These notes report only estimates from a machine-learned model of what the named methods would give, not calculations or measurements. Some random noise has been added.

System: one As atom in place of a host O atom and the Nb_i defect side by side in polar orthorhombic HfO2; functional: estimated HSE06; pair stabilization energy (energy saved by combining two neutral defects into a neutral complex): about 4.0 eV.
Going by estimated HSE06, the defect-defect binding energy for a defect pair in zinc-blende BAs with Ru on the B sublattice next to one F atom in place of a host As atom (remark: all defects neutral) should be 1.7 eV.
Estimated r2SCAN+rVV10 work of separation (relaxed, with the impurity staying on whichever surface gives the lower energy) for Cu(111) in contact with Ga2O3(010) (β-gallia structure) across an interface containing 10.2 atoms/nm² of B (remark: this method failed a lab check: a work of adhesion's change between two substrates): about 2.04 J/m².
Using estimated HSE06, we find that the total cluster binding energy for a vacant site bordered by one In and two P in substitutional positions in Ge (Fd-3m) (remark: all defects neutral) is 3.7 eV.
We report the estimated HSE06 sequential binding energy (energy with which the preformed neutral cluster holds one further neutral interstitial) for a cluster of one Mg substituted next to a vacancy in Ge after capturing an interstitial Hf atom as 2.9 eV.
In the case of Cu(111) on AlF3(01-12) (rhombohedral trifluoride structure) with F at a dose of 5.6e14 cm^-2 trapped beneath the film (remark: not checked against measurements), the interfacial work of separation (both surfaces relaxed, impurity retained by the one that binds it more strongly) from estimated r2SCAN is 1.2 J/m².
Note on a substitutional In atom at the interface between ZrC (rock salt) and Ge(110) (remark: an idealized interface): interface segregation energy with estimated r2SCAN is -1.1 eV.
According to estimated HSE06, the pairwise binding energy for the nearest-neighbour pair of substitutional In and one Sr atom in place of a host Ge atom in germanium (remark: all defects neutral) equals 0.8 eV.
For the Nb(110)/Si-ended X1 oxyorthosilicate-type La2SiO5(010) interface with 7.3e14 atoms/cm² of Cl (remark: this method failed a lab check: a work of adhesion's change between two substrates), we find the estimated r2SCAN+rVV10 separation energy per unit area (after relaxation, impurity kept on the side that minimizes the energy) to be 0.5 J/m2.
Estimated defect-defect binding energy for interstitial C next to the S_i defect in zinc-blende InP (remark: all defects neutral) (estimated HSE06): 1.20 eV.
